Calculated results with some random noise added

Compound & Symmetry & System & Theory & Remark & Result \\
\hline
HfZrO4 & Pc & Ti migration by the interstitial mechanism, ordered ferroelectric, charge +2, unpaired electrons: 2 & approximate HSE06 & r2SCAN's barrier changed by +0.37 eV from the smaller supercell to the larger, so it may not be converged in the cell's size; If the spin changes on the way, to 0 unpaired electrons, the barrier in r2SCAN could be as low as 2.49 eV; If the spin changes on the way, to 0 unpaired electrons, the barrier in HSE06 could be as low as 2.69 eV & migration barrier (along [1 0 0]) 2.72 eV \\
GaAs & - & interstitial manganese diffusion, singly positive, unpaired electrons: 4 & approximate HSE06 & - & migration barrier (in all three dimensions) 0.12 eV \\
CdTe & - & interstitial arsenic diffusion, singly negative & approximate r2SCAN & - & migration barrier (in all three dimensions) 0.31 eV \\
rutile GeO2 & P42/mnm & diffusion of the Sr_Ge-V_Ge complex, net charge -6 & approximate r2SCAN & The guest and the vacancy have formal charges of one sign, so they may repel, and be kept together only by the definition & migration barrier (along [1 1 0]) 2.43 eV \\
BAs & F-43m & Si migration by the interstitial mechanism, zinc-blende, charge +2 & approximate HSE06 & In r2SCAN a form with the displaced host atom further from the guest, or the host further rearranged, lies up to 0.8 eV below the lowest compact form & migration barrier (in all three dimensions) 1.45 eV \\
MgO & - & interstitial hydrogen diffusion, singly negative & approximate HSE06 & - & migration barrier (in all three dimensions) 0.73 eV \\
monoclinic HfO2 & P21/c & diffusion of the W_Hf-V_Hf complex, doubly negative & approximate HSE06 & The r2SCAN search in the smaller supercell gave a path whose top lies 0.2 eV above this path's highest saddle in that same cell & migration barrier (along [0 0 1]) 3.47 eV \\
fluorite-type CoSi2 & Fm-3m & diffusion of the Ti_Co-V_Co complex & approximate r2SCAN & - & migration barrier (in all three dimensions) 3.23 eV \\